A fitted model's guesses for materials that may not exist

KFe3Te3 [P2_1/m, no. 11] by ML-DFT (r2SCAN) → bulk modulus 22.3 GPa